compound, space group, method, energy separation to the next conduction band [eV]
B11H15N5S, P-1, ML-r2SCAN+rVV10, 0.2
NiZnCuTeO6, "P63/mmc, #194", ML-DFT (r2SCAN), 0.0
PbB2F8, "R-3m, #166", ML-DFT (r2SCAN), 0.6
Cu2Sr2CsFrH8, "P4/mmm, #123", ML-DFT (r2SCAN), 0.4
BiYK2O6, "Fm-3m, #225", ML-DFT (r2SCAN), 1.8
Bi2ZnCaBa, "Cmc21, #36", ML-r2SCAN+rVV10, 0.6
Fr2CI6, P63cm, ML-r2SCAN+rVV10, 0.1
Zn4AsNCl2, "P1, #1", ML-DFT (r2SCAN), 1.4
Sr3Ti2Te6Pb3O22, "P-1, #2", ML-DFT (r2SCAN), 0.1
BiInO3, "R-3, #148", ML-r2SCAN+rVV10, 0.7
SrMgS2O8, "P-3m1, #164", ML-DFT (r2SCAN), 1.0
RuOsTe4, P212121, ML-r2SCAN+rVV10, 0.2